Estimated by a model fitted to DFT

Within surrogate DFT-HSE06, a defect pair of N incorporated on the Si sublattice and K incorporated on the Si sublattice in β-carborundum (remark: shallow levels aren't counted) is found to have an acceptor ionization energy (−/0) of 1.19 eV.
Within ML-estimated DFT-HSE06, a defect pair of a Na interstitial defect and a C interstitial defect in diamond cubic elemental silicon (remark: shallow levels aren't counted) is found to have a donor level (0/+) above Ev of 0.59 eV.
Ti on Hf's site next to interstitial Mn in HfO2 (Pca21) was studied in surrogate DFT-HSE06 (remark: shallow levels aren't counted), where its double donor level (+/2+) above Ev equals 2.76 eV.